Estimates for ideal, clean interfaces

- Fm-3m ScB12(111) on Pnma TcP3(100): ML-predicted r²SCAN+rVV10 (remark: this method failed a lab check: work of separation) ideal work of separation 2.9 J/m^2
- TbHg(111) covered by YCu5(0001): ML-predicted r²SCAN+rVV10 ideal work of separation 2.7 J/m^2
- LaLuO3(100) covered by LaInO3(001): ML-predicted r²SCAN+rVV10 ideal work of separation 2.6 J/m^2
- Ga4GeO8(20-1) covered by BeSe(110): ML-predicted r²SCAN+rVV10 ideal work of separation 0.7 J/m^2